Properties predicted by machine learning for real and hypothetical materials (not calculations).

Within ML-r2SCAN, La6PdAg in I4/mmm is found to have an imaginary part of the interband dielectric function at 1 eV of 45. Ag5Mg3F12 in P-62m was studied in ML-r2SCAN, where its phonon free energy at 1000 K equals -349 meV atom⁻¹. Within ML-r2SCAN, TaPtTe5 in Pmma is found to have a light transmittance τv of a 10 nm layer of 35 %. Y2Ga10Si3Pt13 in Pmmm was studied in ML-r2SCAN, where its imaginary part of the interband dielectric function at 1.25 eV equals 28. Within ML-r2SCAN+rVV10, Y6SiAl5 in C2/m is found to have a ρλ along the most favorable axis of 23 ×10⁻¹⁶ Ω m². a film of AlSb(110) on rhombohedral Al2O3(01-12) was studied in ML-r2SCAN+rVV10, where its shortest nearest-neighbor distance across the interface equals 1.8 Å. Ra2MgZn3Sb2As6 in P-1 was studied in ML-r2SCAN+rVV10 and r2SCAN, where its absolute infrared intensity of the most intense band equals 534 km/mol. LiAcOS in P4/nmm was studied in ML-r2SCAN, where its electron effective mass along the c axis equals 1.1 m₀. Within ML-r2SCAN, Na3AlS3 in P21/c (at 300 K) is found to have a κ_lat (c axis) of 0.7 W m⁻¹ K⁻¹. SrRu2Sb2 in I4/mmm was studied in ML-r2SCAN+rVV10, where its reflectivity for light of wavelength 633 nm equals 47 %. Within ML-r2SCAN+rVV10, SiBi2Te10Se4 in I-4m2 is found to have a net magnetization of 0.00 μ_B/atom. Ca6Ga5 in Immm was studied in ML-r2SCAN, where its color coordinate L* equals 81. CaAl2GaTe4Se in P212121 was studied in ML-r2SCAN+rVV10, where its largest phonon band gap equals 64 1/cm. an Ag2F(10-10)/As2Te3(001) stack was studied in ML-r2SCAN+rVV10 with HSE06 band edges (remark: this method failed a lab check), where its p-type barrier height equals 0.4 eV. Within ML-DD-r2SCANH with spin-orbit coupling, In6WO12 in R-3 is found to have a DD-r2SCANH minimum direct gap minus fundamental gap of 0.03 eV. Within ML-HSE06, a Ge interstitial in CaGeN2 in Pna21 (remark: further charges may be stable) is found to have a charge-state transition level (0/−) under the CBM of 1.2 eV. Y6SnSb2Te3 in P-3 was studied in ML-r2SCAN+rVV10, where its tensile modulus equals 95 GPa. The (010) surface of BaCr2(As2O7)2 in P-1 (from the bulk band edges) was studied in ML-HSE06, where its electron affinity (EA) equals 3.4 eV. Mn6ReNiAs4Pd10 in R-3m was studied in ML-r2SCAN, where its magnetization equals 0.87 T. Within ML-r2SCAN+rVV10, SrMg5Si2 in Immm is found to have a ρλ along the most favorable axis of 33 ×10⁻¹⁶ Ω m². Within ML-r2SCAN, AgScAl2 in P2/m is found to have a cohesive energy per atom of 3.9 eV atom⁻¹. W2Al in I4/mmm was studied in ML-r2SCAN, where its imaginary part of the interband dielectric function at 5 eV equals 17. Within ML-r2SCAN, Sc4CuAg2PoPO2 in P1 is found to have a DFT+SOC formation energy of -1.6 eV atom⁻¹. Fe59W13Nb7B21 metallic glass was studied in ML-r2SCAN (remark: a learned potential made the glass), where its ⟨CN⟩ equals 12.